Estimates, from a fitted model

The reference value for the ML-estimated formation enthalpy of Na2 O7 Sn3 is -1.94 eV/atom.